A fitted model's guesses

[ML-r²SCAN+rVV10] MgS (100) (Fm-3m)/Hf (10-11) (P6₃/mmc), lattice match 3 (remark: this method failed a lab check): work of separation = 1.80 J/m²
[ML-r²SCAN+rVV10] SnS₂ (0001) (P-3m1)/Al (100) (Fm-3m), lattice match 3 (remark: this method failed a lab check): work of separation = 2.34 J/m²